| crystal | space group | theory | E_ZPE [meV/atom] |
|---|---|---|---|
| trigonal Rb3Na6InSb2As2 | P3121 | ML-DFT-r2SCAN | 19.9 |
| hexagonal GdIn2P2 | P63/mmc | ML-r2SCAN+rVV10 | 30.4 |
| cubic CuFeCr4O4Te4 | F-43m | ML-DFT-r2SCAN | 44.8 |
| cubic Tl2BrN | Pm-3m | ML-r2SCAN+rVV10 | 29.2 |
| orthorhombic SrMgSn | Pnma | ML-DFT-r2SCAN | 24.3 |
| monoclinic BaSrC3 | C2/m | ML-DFT-r2SCAN | 70.8 |
| orthorhombic Be3ZnTe4 | Fddd | ML-r2SCAN+rVV10 | 42.8 |
| orthorhombic Ti2Cu3Bi3O8 | Pnnm | ML-r2SCAN+U | 54.0 |
| trigonal Bi4FeSe7 | P-3m1 | ML-r2SCAN+rVV10 | 19.7 |
| Zn3Se4 | I-43d | ML-r2SCAN+rVV10 | 26.8 |
| orthorhombic PNbS2 | Pmm2 | ML-DFT-r2SCAN | 49.5 |
| monoclinic SiC2N6H12Cl6 | C2/m | ML-r2SCAN+rVV10 | 194 |
| monoclinic Rb2LiKCl6 | C2/m | ML-r2SCAN+U | 23.6 |
| HfTi2GaSi3N | Pm | ML-DFT-r2SCAN | 52.2 |
| monoclinic PdTi2S4 | C2/m | ML-DFT-r2SCAN | 41.8 |
| triclinic Hf2ZrSc3Co3O15 | P1 | ML-r2SCAN+U | 71.1 |